Estimated by a model fitted to DFT

Formula & Theory & Remark & W$_{sep}$ [J/m²] \\
\hline
Co$_2$FeAl(110) on a Pt$_3$Ge(101) substrate & ML-r2SCAN+rVV10 & - & 3.7 \\
NbO(100) on a Si(100) substrate & ML-r2SCAN+rVV10 & this method failed a lab check: work of separation & 3.3 \\
SrN$_6$(001) on a CrN(100) substrate & ML-r2SCAN+rVV10 & - & 0.8 \\
NiSi$_2$(111) on a SiC$_2$N$_4$(110) substrate & ML-r2SCAN+rVV10 & this method failed a lab check: work of separation & 0.6 \\
Y$_5$Si$_3$(10$\bar{1}$0) on a ScSi(001) substrate & ML-r2SCAN+rVV10 & - & 2 \\
FePt(100) on a ZrB$_{12}$(110) substrate & ML-r2SCAN+rVV10 & - & 4.5 \\
TiAl(101) on a Bi$_2$O$_3$(010) substrate & ML-r2SCAN+rVV10 & this method failed a lab check: work of separation & 1.8 \\
ZrSe$_3$(001) on a CuAlS$_2$(101) substrate & ML-r2SCAN+rVV10 & - & 0.3 \\
NbRu(111) on an AlP(111)B substrate & ML-r2SCAN+rVV10 & this method failed a lab check: work of separation & 3.5 \\
Fd-3m Ca2Ta2O7(100) on I-42m Cu2ZnGeS4(001) & ML-r2SCAN+rVV10 & - & 0.8 \\
HfH$_2$(112) on a TaP(103) substrate & ML-r2SCAN+rVV10 & - & 2.6 \\
Fm-3m Cu(110) on Cmcm Ta3N5(023) & ML-r2SCAN+rVV10 & this method failed a lab check: work of separation & 1.7 \\
CuAl(001) on an orthorhombic BaTiO$_3$(100) substrate & ML-r2SCAN+rVV10 & this method failed a lab check: work of separation & 2.3 \\
RuAl(110) deposited on δ-MoN-structured MoN(10$\bar{1}$1) & ML-r2SCAN+rVV10 & this method has passed no lab check, and failed one on pairs that react & 3.8 \\
TeO$_3$(0001) on an AlF$_3$(0001) substrate & ML-r2SCAN+rVV10 & - & 1.6 \\
LaRu$_2$(111) on a Cs$_2$PtC$_2$(11$\bar{2}$0) substrate & ML-r2SCAN+rVV10 & this method failed a lab check: work of separation & 1.2 \\
TiC(100) on a Zn(0001) substrate & ML-r2SCAN+rVV10 & - & 1.7 \\
Ta$_3$AlC$_2$(0001) on a SrPd$_5$(0001) substrate & ML-r2SCAN+rVV10 & - & 5.3 \\
Fm-3m Ca(110) on R-3m Cs2O(10-14) & ML-r2SCAN+rVV10 & this method failed a lab check: work of separation & 0.9 \\
Fm-3m ThP(100) on Fd-3m MgAl2O4(100) & ML-r2SCAN+rVV10 & this method failed a lab check: work of separation & 1.9 \\
Ti$_2$C(100) on a UO$_3$(100) substrate & ML-r2SCAN+rVV10 & this method failed a lab check: work of separation & 4.8 \\
Sb$_2$Te(0001) on a K$_3$P(10$\bar{1}$0) substrate & ML-r2SCAN+rVV10 & this method failed a lab check: work of separation & 0.4 \\
LiPd(0001) on a SrMg(111) substrate & ML-r2SCAN+rVV10 & - & 2.7 \\
CoSn$_2$(100) on a Cu$_3$Ge(001) substrate & ML-r2SCAN+rVV10 & - & 1.7 \\
NdPt$_2$(110) on a cubic BN(110) substrate & ML-r2SCAN+rVV10 & this method failed a lab check: work of separation & 1.5 \\
BaSiF$_6$(11$\bar{2}$0) on a RbLuSe$_2$(0001) substrate & ML-r2SCAN+rVV10 & - & 0.3 \\
AuSn$_4$(010) on a Pd(111) substrate & ML-r2SCAN+rVV10 & - & 2.9 \\
NiMnSb(100) on a RbMnF$_3$(100) substrate & ML-r2SCAN+rVV10 & this method failed a lab check: work of separation & 1.3 \\
Pmn21 TaIrTe4(001) on I-4 ZnGa2Te4(100) & ML-r2SCAN+rVV10 & this method failed a lab check: work of separation & 0.2 \\
WSi$_2$(001) on a CuAlS$_2$(101) substrate & ML-r2SCAN+rVV10 & this method failed a lab check: work of separation & 1.5 \\
I-42d CaGeN2(110) on Immm RbO(011) & ML-r2SCAN+rVV10 & - & 0.5 \\
RuAl(100) on a SrPd$_2$(100) substrate & ML-r2SCAN+rVV10 & - & 3 \\